According to ML-r2SCAN, hydrogen in nickel at 400 K has a free energy of solute segregation to grain boundaries of -0.32 eV.
At the ML-r2SCAN level, ruthenium in nickel at 650 K shows a free energy of solute segregation to grain boundaries of -0.23 eV.
At the ML-r2SCAN level, Si dissolved in Co (hcp) at 600 K shows a free energy of solute segregation to grain boundaries of -0.26 eV.
According to ML-r2SCAN, N in Al at 550 K has a free energy of solute segregation to grain boundaries of -0.36 eV.
At the ML-r2SCAN level, fluorine in nickel at 900 K shows a free energy of solute segregation to grain boundaries of -1.40 eV.
According to ML-r2SCAN, calcium in copper at 500 K has a free energy of solute segregation to grain boundaries of -1.39 eV.
At the ML-r2SCAN level, manganese in aluminum at 750 K shows a free energy of solute segregation to grain boundaries of -0.09 eV.
According to ML-r2SCAN, scandium in copper at 800 K has a free energy of solute segregation to grain boundaries of -0.79 eV.
According to ML-r2SCAN, In in Ni at 700 K has a free energy of solute segregation to grain boundaries of -0.73 eV.
At the ML-r2SCAN level, Au in Ni at 800 K shows a free energy of solute segregation to grain boundaries of -0.60 eV.
According to ML-r2SCAN, lead in titanium at 500 K has a free energy of solute segregation to grain boundaries of -0.35 eV.
At the ML-r2SCAN level, potassium in palladium at 900 K shows a free energy of solute segregation to grain boundaries of -0.90 eV.